Surrogate-model predictions

Formula & Symmetry & System & Functional & Result \\
\hline
2H-molybdenum disulfide & #194 & Mn$_{\mathrm{Mo}}$–Cl$_{\mathrm{S}}$ complex & surrogate HSE06 & E$_{bind}$ (E$_F$ at midgap, positive means attraction) 0.73 eV \\
wurtzite aluminum nitride & #186 & vanadium interstitial adjacent to a sulfur dopant on a nitrogen site & ML-HSE06 & E$_{bind}$ ((S$_{\mathrm{N}}$–vanadium$_{\mathrm{i}}$)$^{+1}$ from S$_{\mathrm{N}}^{+1}$ + vanadium$_{\mathrm{i}}^{0}$, positive means attraction) 0.39 eV \\
monoclinic gallium oxide & - & Sn$_{\mathrm{Ga}}$–Re$_{\mathrm{Ga}}$ complex & ML-estimated HSE06 & E$_{bind}$ (E$_F$ at midgap, positive means attraction) -0.67 eV \\
hexagonal lanthanum oxide & - & N$_{\mathrm{i}}$–Fe$_{\mathrm{La}}$ complex & estimated HSE06 & E$_{bind}$ ((Fe$_{\mathrm{La}}$–N$_{\mathrm{i}}$)$^{-1}$ from Fe$_{\mathrm{La}}^{0}$ + N$_{\mathrm{i}}^{-1}$, positive means attraction) 0.82 eV \\
ceria (CeO2) & Fm-3m & Si on O's site next to interstitial H & ML-HSE06 & E$_{bind}$ ((Si$_{\mathrm{O}}$–H$_{\mathrm{i}}$)$^{+3}$ from Si$_{\mathrm{O}}^{+2}$ + H$_{\mathrm{i}}^{+1}$, positive means attraction) 0.56 eV \\
c-boron nitride & - & C$_{\mathrm{i}}$–Sc$_{\mathrm{B}}$ complex & ML-predicted HSE06 & E$_{bind}$ ((Sc$_{\mathrm{B}}$–C$_{\mathrm{i}}$)$^{-1}$ from Sc$_{\mathrm{B}}^{0}$ + C$_{\mathrm{i}}^{-1}$, positive means attraction) 1.29 eV \\
InGaZnO4 & P2/m & Ag on In's site next to Si on Zn's site, an ordered alloy & ML-estimated HSE06 & E$_{bind}$ ((Ag$_{\mathrm{In}}$–Si$_{\mathrm{Zn}}$)$^{+2}$ from Ag$_{\mathrm{In}}^{0}$ + Si$_{\mathrm{Zn}}^{+2}$, positive means attraction) 0.29 eV \\
wurtzite gallium nitride & #186 & Zn$_{\mathrm{Ga}}$–Se$_{\mathrm{N}}$ complex & estimated HSE06 & E$_{bind}$ (neutral defects, positive means attraction) 3.69 eV \\
cubic gallium arsenide & - & Cl$_{\mathrm{i}}$–N$_{\mathrm{As}}$ complex & ML-estimated HSE06 & E$_{bind}$ ((N$_{\mathrm{As}}$–Cl$_{\mathrm{i}}$)$^{0}$ from N$_{\mathrm{As}}^{0}$ + Cl$_{\mathrm{i}}^{0}$, positive means attraction) 0.72 eV \\
cubic zinc sulfide & - & H$_{\mathrm{i}}$–Y$_{\mathrm{Zn}}$ complex & ML-HSE06 & E$_{bind}$ ((Y$_{\mathrm{Zn}}$–H$_{\mathrm{i}}$)$^{0}$ from Y$_{\mathrm{Zn}}^{+1}$ + H$_{\mathrm{i}}^{-1}$, positive means attraction) 1.1 eV \\
diamond cubic Si & Fd-3m & interstitial F next to interstitial Si & ML-predicted HSE06 & E$_{bind}$ ((F$_{\mathrm{i}}$–Si$_{\mathrm{i}}$)$^{-1}$ from F$_{\mathrm{i}}^{-1}$ + Si$_{\mathrm{i}}^{0}$, positive means attraction) 1.66 eV \\
ZB indium phosphide & - & N$_{\mathrm{i}}$–Zn$_{\mathrm{In}}$ complex & surrogate HSE06 & E$_{bind}$ (E$_F$ at the VBM, positive means attraction) 0.81 eV \\
wurtzite zinc oxide & - & Sb$_{\mathrm{Zn}}$–Ag$_{\mathrm{Zn}}$ complex & ML-predicted HSE06 & E$_{bind}$ ((Ag$_{\mathrm{Zn}}$–Sb$_{\mathrm{Zn}}$)$^{+2}$ from Ag$_{\mathrm{Zn}}^{-1}$ + Sb$_{\mathrm{Zn}}^{+3}$, positive means attraction) 1.48 eV \\
monoclinic hafnium oxide & #14 & N$_{\mathrm{i}}$–Ca$_{\mathrm{Hf}}$ complex & ML-HSE06 & E$_{bind}$ ((Ca$_{\mathrm{Hf}}$–N$_{\mathrm{i}}$)$^{0}$ from Ca$_{\mathrm{Hf}}^{-2}$ + N$_{\mathrm{i}}^{+2}$, positive means attraction) 1.7 eV \\
low quartz (silica) & - & C$_{\mathrm{i}}$–C$_{\mathrm{Si}}$ complex & estimated HSE06 & E$_{bind}$ (neutral defects, positive means attraction) 2.35 eV \\
4H-silicon carbide & - & N$_{\mathrm{i}}$–B$_{\mathrm{Si}}$ complex & ML-predicted HSE06 & E$_{bind}$ ((B$_{\mathrm{Si}}$–N$_{\mathrm{i}}$)$^{+2}$ from B$_{\mathrm{Si}}^{0}$ + N$_{\mathrm{i}}^{+2}$, positive means attraction) 2.97 eV \\